Estimates for ideal, clean interfaces

| crystal | method | remark | work of separation [J/m²] |
|---|---|---|---|
| Cu(110) on a CuAu₃(100) substrate | ML-r2SCAN+rVV10 | - | 3.19 |
| monoclinic MoO₂(101̄) on a Zn₂PN₃(100) substrate | ML-r2SCAN+rVV10 | this method failed a lab check: work of separation | 0.76 |
| P4/nmm Ta2Se(001) on Fm-3m Pt(100) | ML-r2SCAN+rVV10 | - | 1.68 |
| Pd₃S(110) on a V₃B₂(100) substrate | ML-r2SCAN+rVV10 | - | 4.65 |
| Ti₃InN(100) on a Nb₄N₅(100) substrate | ML-r2SCAN+rVV10 | - | 3.67 |
| Pd₃S(110) on a LaCuO₃(101̄4) substrate | ML-r2SCAN+rVV10 | - | 1.61 |
| P63/mmc TaS2(0001) on P-6m2 ZrTe(10-10) | ML-r2SCAN+rVV10 | - | 0.36 |
| LaCd(111) on a Nb₂GaC(0001) substrate | ML-r2SCAN+rVV10 | - | 2.87 |
| ScB₂(112̄0) on a Co₂Si(001) substrate | ML-r2SCAN+rVV10 | - | 3.77 |
| Hf₂Si(211) on a ThP(100) substrate | ML-r2SCAN+rVV10 | - | 2.17 |
| Zr₂InN(101̄0) on a hexagonal Co(101̄0) substrate | ML-r2SCAN+rVV10 | - | 2.27 |
| rhombohedral CuAlO₂(011̄2) on a LaLuO₃(001) substrate | ML-r2SCAN+rVV10 | - | 1.68 |
| PtSb(101̄0) on a ScS(100) substrate | ML-r2SCAN+rVV10 | - | 1.12 |
| tetragonal YSi₂(103) on a Zr(101̄1) substrate | ML-r2SCAN+rVV10 | - | 3.14 |
| Sb₂Te₃(0001) on a K₃P(101̄0) substrate | ML-r2SCAN+rVV10 | - | 0.45 |
| film of Nb(110) on fluorite-type BaF₂(111) | ML-r2SCAN+rVV10 | this method failed a lab check: a work of adhesion's change between two substrates | 0.71 |